Estimates, from a fitted model

# ML-estimated static dielectric constant; ML-estimated thermal conductivity [W/(m K)]; ML-estimated energy of formation [eV/atom]
Sr₂SmTaO₆ | 26.9, 2.10, -3.45
BN₀.₉₉O₀.₀₁ | 6.3, 390, -1.36
NbBiBr₈ | 9.0, 0.50, -0.83
Sc2FeCrO6 | 20.3, 5.8, -2.95
NaPrC₂O₆ | 9.6, 1.67, -2.37
CaSi₂(GaO₄)₂ | 8.0, 2.83, -2.91
SrSbO₂P | 14.5, 2.16, -2.09
ZnCl | 7.5, 2.77, -1.16
TbTiSbO₆ | 19.1, 4.08, -2.89
CaLaBiO₄ | 34.4, 1.41, -2.71
LiTlO₂ | 17.3, 3.91, -1.30
F₂Xe₀.₉₇In₀.₀₃ | 5.5, 1.34, -0.71
AgGe₂AlK₂O₇ | 7.7, 1.27, -2.10
Sr₃CaTa₂O₉ | 25.8, 2.33, -3.35
Mn0.041Fe2.462Ni0.472O4 | 17.7, 7.7, -1.66
BaHgI₄ | 9.4, 0.324, -1.16